Surrogate-model predictions

We ran estimated r2SCAN+rVV10 on cubic TmAu(110)/cubic CuI(110) (remark: this method failed a lab check: work of separation) and found that its work of separation is 1.38 J/m². When rhombohedral Bi(0001)/cubic MgSe(100) is calculated with estimated r2SCAN+rVV10 (remark: this method failed a lab check: work of separation), the work of separation is 0.37 J/m². We ran estimated r2SCAN+rVV10 on tetragonal Ir3Si(110)/orthorhombic Fe3Al2Si4(001) and found that its work of separation is 6.14 J/m². We ran estimated r2SCAN+rVV10 on the Be(0001)/quartz-type GeO2(0001) interface (remark: this method failed a lab check: a work of adhesion's change between two substrates) and found that its work of separation is 0.3 J/m². We ran estimated r2SCAN+rVV10 on tetragonal Mo3B2(201)/cubic LiCl(100) (remark: this method failed a lab check: work of separation) and found that its work of separation is 0.58 J/m². We ran estimated r2SCAN+rVV10 on monoclinic InNbO4(11-1)/hexagonal ZnS(10-10) [4H polytype] and found that its work of separation is 0.8 J/m². When hexagonal ZrB2(10-11)/cubic Laves phase YPt2(110) is calculated with estimated r2SCAN+rVV10, the work of separation is 3.28 J/m². When tetragonal Ti4O5(001)/hexagonal Mg(0001) is calculated with estimated r2SCAN+rVV10, the work of separation is 1.04 J/m². When orthorhombic LiC(101)/monoclinic TaON(111) is calculated with estimated r2SCAN+rVV10, the work of separation is 0.64 J/m². We ran estimated r2SCAN+rVV10 on hexagonal Pr(0001)/tetragonal W5Si3(110) and found that its work of separation is 3.21 J/m². When L10 MnPt(110)/cubic Laves phase ZrW2(110) is calculated with estimated r2SCAN+rVV10, the work of separation is 4.44 J/m². When P3221 SiO2(10-11) on Fm-3m Mg2Sn(110) is calculated with estimated r2SCAN+rVV10, the work of separation is 2.3 J/m². When hexagonal NdGa2(10-11)/hexagonal ZnO(11-20) is calculated with estimated r2SCAN+rVV10 (remark: this method failed a lab check: work of separation), the work of separation is 1.85 J/m². We ran estimated r2SCAN+rVV10 on the Cd(0001)/TaSi2(0001) interface (remark: this method has passed no lab check, and failed one on pairs that react) and found that its work of separation is 1.88 J/m². When FeB-type ZrGe(110)/cubic TbNiSb(110) is calculated with estimated r2SCAN+rVV10 (remark: this method failed a lab check: work of separation), the work of separation is 2.02 J/m². When Pm-3n Nb3Te(111) on R-3m Ge4As2Te7(0001) is calculated with estimated r2SCAN+rVV10 (remark: this method failed a lab check: work of separation), the work of separation is 2.74 J/m². We ran estimated r2SCAN+rVV10 on the Hf(0001)/B-terminated W2B(001) interface (remark: this method has passed no lab check, and failed one on pairs that react) and found that its work of separation is 4.85 J/m². We ran estimated r2SCAN+rVV10 on hexagonal InGaO3(0001)/orthorhombic Bi2TeO5(100) and found that its work of separation is 0.64 J/m². When fcc Au(111)/hexagonal TiSe(10-10) is calculated with estimated r2SCAN+rVV10, the work of separation is 1.18 J/m². When P63/mmc InSe(0001) on P63/mmc LaSeF(0001) is calculated with estimated r2SCAN+rVV10, the work of separation is 0.34 J/m². When cubic Ti2C(111)/tetragonal CoPt(101) is calculated with estimated r2SCAN+rVV10, the work of separation is 5.2 J/m². We ran estimated r2SCAN+rVV10 on Fd-3m LaRu2(110) on Pnnm NiSb2(010) and found that its work of separation is 2.77 J/m². We ran estimated r2SCAN+rVV10 on orthorhombic PtO2(010)/trigonal BeF2(10-10) and found that its work of separation is 1.57 J/m². We ran estimated r2SCAN+rVV10 on trigonal Ta2C(0001)/hexagonal LaCu2(10-11) and found that its work of separation is 3.31 J/m². We ran estimated r2SCAN+rVV10 on TiSi2(001) (Fddd)/orthorhombic FeAl3Si2(110) and found that its work of separation is 2.84 J/m². We ran estimated r2SCAN+rVV10 on cubic HfW2(111)/L21 Co2FeAl(111) and found that its work of separation is 4.85 J/m². When P63/mmc VP(10-10) on P-3m1 CaMg2Sb2(10-11) is calculated with estimated r2SCAN+rVV10 (remark: this method failed a lab check: work of separation), the work of separation is 0.72 J/m². We ran estimated r2SCAN+rVV10 on D88 Ti5Si3(10-10)/rock-salt HgPo(110) and found that its work of separation is 2.52 J/m². We ran estimated r2SCAN+rVV10 on the Fe(110)/β-gallia-type Ga2O3(100) interface (remark: this method failed a lab check: a work of adhesion's change between two substrates) and found that its work of separation is 1.39 J/m². When cubic Ta3Al2C(100)/B2 YAg(100) is calculated with estimated r2SCAN+rVV10, the work of separation is 3.45 J/m². When CdSb-type ZnAs(010)/rhombohedral GeSb2Te4(0001) is calculated with estimated r2SCAN+rVV10, the work of separation is 0.33 J/m². We ran estimated r2SCAN+rVV10 on fluorite-type PrH2(111)/trigonal Ti2O(0001) and found that its work of separation is 2.43 J/m².